Formula & Space group & Method & Shear modulus [GPa] \\
\hline
Th$_{3}$Si & Pm$\bar{3}$n, #223 & ML-DFT-r2SCAN & 40.8 \\